{"compound": "Sr2Sn2PdLa4", "space_group": "No. 12", "method": "ML-HSE06", "predicted band gap [eV]": 0.0}
{"compound": "Cu3Au(111) bonded to bismuth oxide (010)", "method": "ML-r²SCAN+rVV10", "remark": "this method failed a lab check", "work of separation [J/m²]": 0.7}
{"compound": "K2MnTe2O6", "space_group": "No. 166", "method": "ML-r²SCAN+U", "hole mass [m_e]": 9}
{"compound": "Si2H12Cl2N8O10Sr", "space_group": "P-1", "method": "ML-r²SCAN+rVV10", "electron effective mass [m_e]": 10}